# Learned estimates of DFT results for materials that may not exist

## Rh1 S1 Sb1 [Pbca, #61], (001) surface plane
ML-RPBE results
COOH adsorption energy (RPBE): -0.21 eV

## O2 P4 Si1 [I4̄2d, #122]
ML-r2SCAN results
E_form: -0.88 eV per atom